Estimated by a model fitted to DFT

compound	case	method	migration barrier [eV]
3C-SiC	diffusion of interstitial P, q = 0	ML-predicted r2SCAN meta-GGA	1.6